Calculated results with some random noise added

| compound | space group | system | functional | remark | result |
|---|---|---|---|---|---|
| Si3N4 | - | Al atom at an interstitial site with charge +1, β-phase | approximate r2SCAN | - | energy barrier for diffusion (excluding formation) (along [0 0 1]) 0.67 eV |
| wurtzite ZnO | - | extra Li atom between lattice sites adjacent to the Li-on-Zn substitution | approximate HSE06 | a level of Li_Zn(0) may be missing; Li_Zn probably holds its hole too weakly here | complex binding energy with E_F at the valence band's top 0.65 eV |
| polar orthorhombic HfO2 | - | one F atom in place of a host O atom paired with the V_O defect at nearest-neighbour distance | approximate HSE06 | - | binding energy of the complex formed via F_O(+1) + v_O(-2) → F_O–v_O(-1) 0.12 eV |
| α-quartz SiO2 | - | C_O-Cu_i complex | approximate HSE06 | - | binding energy (positive if they attract) (between neutral defects) 4.2 eV |
| TiO2 | I41/amd | Cl in interstitial configuration [-1], anatase | approximate HSE06 | - | energy barrier for diffusion (excluding formation) (within the (0 0 1) plane) 0.05 eV |
| HfZrO4 | Pc | complex of N replacing an O atom and a W_Hf substitution, an ordered alloy | approximate HSE06 | the host may rearrange around N_O–W_Hf(+7); N_O–W_Hf(+7) may not be converged; the host may rearrange around N_O(+5); N_O(+5) may not be converged; a level of N_O–W_Hf may be missing | stabilization energy of the pair in N_O(+5) + W_Hf(+2) → N_O–W_Hf(+7) -0.97 eV |
| wurtzite GaN | - | Sc on Ga's site next to interstitial N | approximate HSE06 | - | pair binding energy (Sc_Ga(0) + N_i(-1) → Sc_Ga–N_i(-1)) 0.77 eV |
| zinc-blende InP | - | vacancy of In next to a vacancy of P | approximate HSE06 | v_In can rearrange into a lower defect | binding energy (positive if they attract) (v_In(-1) + v_P(+1) → v_In–v_P(0)) 2.43 eV |
| hexagonal La2O3 | - | Sr_La-V_O complex | approximate HSE06 | - | distance of the +1/0 level below the conduction band 1.79 eV |
| diamond-cubic Ge | - | Bi on Ge's site next to Si on Ge's site | approximate HSE06 | - | binding energy with pair and constituents neutral -0.26 eV |
| wurtzite AlN | - | substitutional Be on the Al sublattice paired with a Be_Al substitution | approximate HSE06 | - | binding energy with pair and constituents neutral -0.02 eV |
| α-Al2O3 | R-3c | nearest-neighbor pair of Ti replacing an Al atom and Ge substituting for Al | approximate HSE06 | - | binding energy at E_F = the valence band's top -0.33 eV |
| silicon | - | Sn interstitial with charge 0 | approximate HSE06 | In r2SCAN a form with the displaced host atom further from the guest, or the host further rearranged, lies up to 0.1 eV below the lowest compact form | migration barrier (in all three dimensions) 0.85 eV |
| monoclinic Ga2O3 | - | one Ti atom in place of a host Ga atom adjacent to the Ge_Ga substitutional defect | approximate HSE06 | - | ε(+2/+1) − E_V 3.45 eV |
| ZrSiO4 | - | interstitial N atoms with charge -3, zircon-type | approximate HSE06 | - | energy barrier for diffusion (excluding formation) (in all three dimensions) 1.98 eV |
| 4H-SiC | - | complex of the B-on-Si substitution and a single Mg atom replacing Si at nearest-neighbour separation | approximate HSE06 | B_Si–Mg_Si can rearrange into a lower defect | transition level below conduction band (-2/-3) 1.18 eV |
| bixbyite In2O3 | - | C on O's site next to Ge on In's site | approximate HSE06 | the host may rearrange around C_O–Ge_In(+5); C_O–Ge_In(+5) may not be converged; C_O(+6) may not be converged | binding energy with the Fermi level at mid-gap -0.53 eV |
| ZnSe | - | interstitial C atoms in the +2 charge state, zinc-blende | approximate r2SCAN | - | activation energy for migration (in all three dimensions) 0.55 eV |
| C-type Y2O3 | - | nearest-neighbour pair of interstitial O and the Ge-on-Y substitution | approximate HSE06 | - | neutral-state association energy 2.42 eV |
| SiGe, ordered as zinc blende (the real alloy is random) | - | complex of Ga replacing a Si atom and a Sb atom occupying a Si site | approximate HSE06 | - | binding energy (positive if they attract) (Fermi level at the conduction band's bottom) 0.17 eV |
| zircon-type HfSiO4 | - | substitutional Al on the Si sublattice paired with P in place of one Si atom | approximate HSE06 | - | +1/0 level relative to the VBM 0.59 eV |
| monoclinic ZrO2 | P21/c | N_O-Sr_Zr complex | approximate HSE06 | N_O–Sr_Zr(+5) may not be converged; the host may rearrange around Sr_Zr(0) | pair binding energy at total charge +5 1.01 eV |
| 2H-WS2 | P63/mmc | complex of one O atom in place of a host S atom and a single N atom replacing S at nearest-neighbour separation | approximate HSE06 | N_S–O_S(0) has its parts in two layers | binding energy at E_F = the valence band's top -0.33 eV |
| rutile SnO2 | - | complex of a N_O substitution and substitutional N on the O sublattice | approximate HSE06 | - | binding energy associated with N_O(-1) + N_O(-1) → N_O–N_O(-2) -0.22 eV |